compound; functional; remark; result
junction between LaAlxSc1−xO3 (x = 0.5) and LaScO3, pseudomorphic on KTa0.25Nb0.75O3(001); an ML model of a dielectric-dependent hybrid with spin–orbit coupling; this method failed a lab check; conduction band lineup (LaScO3 measured from LaAl0.5Sc0.5O3) -0.06 eV
junction between SrSnO3 and KxAg1−xNbO3 (x = 0.5), pseudomorphic on Ba0.5Ca0.5TiO3(001); an ML model of a dielectric-dependent hybrid with spin–orbit coupling; this method failed a lab check; conduction band lineup (K0.5Ag0.5NbO3 measured from SrSnO3) -0.97 eV
junction between β-(InxGa1−x)2O3 (x = 0.125) and β-(AlxGa1−x)2O3 (x = 0.375), pseudomorphic on β-Al0.75Ga1.25O3(001); an ML model of a dielectric-dependent hybrid with spin–orbit coupling; this method failed a lab check; conduction band lineup (β-Al0.75Ga1.25O3 measured from β-In0.25Ga1.75O3) 0.89 eV
junction between CaHfxTi1−xO3 (x = 0.25) and CaTiO3, pseudomorphic on CaTiO3(001); an ML model of a dielectric-dependent hybrid with spin–orbit coupling; this method failed a lab check; conduction band lineup (CaTiO3 measured from CaHf0.25Ti0.75O3) -0.07 eV
junction between β-Ga2O3 and β-(AlxGa1−x)2O3 (x = 0.625), pseudomorphic on β-Al1.5Ga0.5O3(010); an ML model of a dielectric-dependent hybrid with spin–orbit coupling; this method failed a lab check; conduction band lineup (β-Al1.25Ga0.75O3 measured from β-Ga2O3) 1.41 eV
junction between SrSnO3 and BiScxIn1−xO3 (x = 0.25), pseudomorphic on PbHfO3(001); an ML model of a dielectric-dependent hybrid with spin–orbit coupling; this method failed a lab check; conduction band lineup (BiSc0.25In0.75O3 measured from SrSnO3) 0.87 eV
junction between β-(AlxIn1−x)2O3 (x = 0.75) and β-AlxIn1−xGaO3 (x = 0.75), pseudomorphic on β-Al0.5In0.25Ga1.25O3(010); an ML model of a dielectric-dependent hybrid with spin–orbit coupling; this method failed a lab check; conduction band lineup (β-Al0.75In0.25GaO3 measured from β-Al1.5In0.5O3) -0.30 eV
junction between β-AlInxGa1−xO3 (x = 0.25) and β-Al0.5In0.25Ga1.25O3, pseudomorphic on β-AlGaO3(−201); an ML model of a dielectric-dependent hybrid with spin–orbit coupling; this method failed a lab check; conduction band lineup (β-Al0.5In0.25Ga1.25O3 measured from β-AlIn0.25Ga0.75O3) -0.37 eV
PbHf0.75Sn0.25O3/Ba0.5Pb0.5SnO3 on PbHf0.75Sn0.25O3(001); an ML model of a dielectric-dependent hybrid with spin–orbit coupling; this method failed a lab check; conduction band lineup (Ba0.5Pb0.5SnO3 measured from PbHf0.75Sn0.25O3) -1.36 eV
junction between Ba0.5Pb0.5Hf0.5Sn0.5O3 and LaScO3, pseudomorphic on PrScO3(001); an ML model of a dielectric-dependent hybrid with spin–orbit coupling; this method failed a lab check; conduction band lineup (LaScO3 measured from Ba0.5Pb0.5Hf0.5Sn0.5O3) 1.60 eV
β-AlGaO3/β-Al0.5In0.25Ga1.25O3 on β-Al0.75Ga1.25O3(−201); an ML model of a dielectric-dependent hybrid with spin–orbit coupling; this method failed a lab check; conduction band lineup (β-Al0.5In0.25Ga1.25O3 measured from β-AlGaO3) -0.63 eV
junction between β-Al0.5In0.25Ga1.25O3 and β-Al1.25In0.5Ga0.25O3, pseudomorphic on β-Al0.75In0.5Ga0.75O3(010); an ML model of a dielectric-dependent hybrid with spin–orbit coupling; this method failed a lab check; conduction band lineup (β-Al1.25In0.5Ga0.25O3 measured from β-Al0.5In0.25Ga1.25O3) 0.21 eV
junction between PbHfxTi1−xO3 (x = 0.75) and BaxCa1−xHfO3 (x = 0.5), pseudomorphic on Ba0.5Sr0.5Zr0.75Sn0.25O3(001); an ML model of a dielectric-dependent hybrid with spin–orbit coupling; this method failed a lab check; conduction band lineup (Ba0.5Ca0.5HfO3 measured from PbHf0.75Ti0.25O3) 1.58 eV
junction between BaxCa1−xSnO3 (x = 0.5) and SrZrxSn1−xO3 (x = 0.5), pseudomorphic on PbZrO3(001); an ML model of a dielectric-dependent hybrid with spin–orbit coupling; this method failed a lab check; conduction band lineup (SrZr0.5Sn0.5O3 measured from Ba0.5Ca0.5SnO3) 2.97 eV
junction between β-AlGaO3 and β-(InxGa1−x)2O3 (x = 0.25), pseudomorphic on β-Al0.5Ga1.5O3(010); an ML model of a dielectric-dependent hybrid with spin–orbit coupling; this method failed a lab check; conduction band lineup (β-In0.5Ga1.5O3 measured from β-AlGaO3) -1.67 eV
junction between CaHfxTi1−xO3 (x = 0.25) and KNbO3, pseudomorphic on PbSnO3(001); an ML model of a dielectric-dependent hybrid with spin–orbit coupling; this method failed a lab check; conduction band lineup (KNbO3 measured from CaHf0.25Ti0.75O3) -0.83 eV
β-Al1.5In0.25Ga0.25O3/β-Al1.25Ga0.75O3 on β-Al1.5In0.5O3(010); an ML model of a dielectric-dependent hybrid with spin–orbit coupling; this method failed a lab check; conduction band lineup (β-Al1.25Ga0.75O3 measured from β-Al1.5In0.25Ga0.25O3) 0.35 eV
NaSbO3/Ba0.5Sr0.5Zr0.75Sn0.25O3 on Ba0.5Ca0.5Zr0.25Hf0.75O3(001); an ML model of a dielectric-dependent hybrid with spin–orbit coupling; this method failed a lab check; conduction band lineup (Ba0.5Sr0.5Zr0.75Sn0.25O3 measured from NaSbO3) 3.42 eV
junction between β-AlInxGa1−xO3 (x = 0.25) and β-(AlxGa1−x)2O3 (x = 0.75), pseudomorphic on β-Al0.75Ga1.25O3(−201); an ML model of a dielectric-dependent hybrid with spin–orbit coupling; this method failed a lab check; conduction band lineup (β-Al1.5Ga0.5O3 measured from β-AlIn0.25Ga0.75O3) 0.64 eV
junction between AgNbO3 and KNbO3, pseudomorphic on Ba0.5Sr0.5HfO3(001); an ML model of a dielectric-dependent hybrid with spin–orbit coupling; this method failed a lab check; conduction band lineup (KNbO3 measured from AgNbO3) 0.02 eV
junction between SrHfxTi1−xO3 (x = 0.5) and Ba0.5Pb0.5Hf0.25Sn0.75O3, pseudomorphic on PbHfO3(001); an ML model of a dielectric-dependent hybrid with spin–orbit coupling; this method failed a lab check; conduction band lineup (Ba0.5Pb0.5Hf0.25Sn0.75O3 measured from SrHf0.5Ti0.5O3) -0.09 eV
junction between BiInO3 and BiAlxSc1−xO3 (x = 0.25), pseudomorphic on SrZrO3(001); an ML model of a dielectric-dependent hybrid with spin–orbit coupling; this method failed a lab check; conduction band lineup (BiAl0.25Sc0.75O3 measured from BiInO3) -0.16 eV
β-AlGaO3/β-Al0.75In0.25GaO3 on β-Al0.75In0.25GaO3(−201); an ML model of a dielectric-dependent hybrid with spin–orbit coupling; this method failed a lab check; conduction band lineup (β-Al0.75In0.25GaO3 measured from β-AlGaO3) -0.28 eV
junction between SrSnxTi1−xO3 (x = 0.5) and SrZrO3, pseudomorphic on SrHf0.5Sn0.5O3(001); an ML model of a dielectric-dependent hybrid with spin–orbit coupling; this method failed a lab check; conduction band lineup (SrZrO3 measured from SrSn0.5Ti0.5O3) 0.71 eV
junction between PbSnxTi1−xO3 (x = 0.5) and CaxPb1−xSnO3 (x = 0.5), pseudomorphic on SrTiO3(001); an ML model of a dielectric-dependent hybrid with spin–orbit coupling; this method failed a lab check; conduction band lineup (Ca0.5Pb0.5SnO3 measured from PbSn0.5Ti0.5O3) 0.38 eV
β-Al0.75In0.25GaO3/β-Al0.25In0.5Ga1.25O3 on β-In0.5Ga1.5O3(001); an ML model of a dielectric-dependent hybrid with spin–orbit coupling; this method failed a lab check; conduction band lineup (β-Al0.25In0.5Ga1.25O3 measured from β-Al0.75In0.25GaO3) -0.49 eV
junction between β-Ga2O3 and β-(AlxGa1−x)2O3 (x = 0.625), pseudomorphic on β-Ga2O3(001); an ML model of a dielectric-dependent hybrid with spin–orbit coupling; this method failed a lab check; conduction band lineup (β-Al1.25Ga0.75O3 measured from β-Ga2O3) 1.09 eV
junction between KxAg1−xTaO3 (x = 0.5) and KxNa1−xNbO3 (x = 0.5), pseudomorphic on GdScO3(001); an ML model of a dielectric-dependent hybrid with spin–orbit coupling; this method failed a lab check; conduction band lineup (K0.5Na0.5NbO3 measured from K0.5Ag0.5TaO3) -0.67 eV
junction between LaScO3 and KNbxSb1−xO3 (x = 0.25), pseudomorphic on GdInO3(001); an ML model of a dielectric-dependent hybrid with spin–orbit coupling; this method failed a lab check; conduction band lineup (KNb0.25Sb0.75O3 measured from LaScO3) -3.72 eV
junction between KTaxSb1−xO3 (x = 0.25) and LaScO3, pseudomorphic on CaZr0.75Ti0.25O3(001); an ML model of a dielectric-dependent hybrid with spin–orbit coupling; this method failed a lab check; conduction band lineup (LaScO3 measured from KTa0.25Sb0.75O3) 3.74 eV
SrTi0.75Ge0.25O3/BaTiO3 on LSAT(001); an ML model of a dielectric-dependent hybrid with spin–orbit coupling; this method failed a lab check; conduction band lineup (BaTiO3 measured from SrTi0.75Ge0.25O3) -0.23 eV
junction between SrSnO3 and PbHfO3, pseudomorphic on BaHf0.75Sn0.25O3(001); an ML model of a dielectric-dependent hybrid with spin–orbit coupling; this method failed a lab check; conduction band lineup (PbHfO3 measured from SrSnO3) 0.86 eV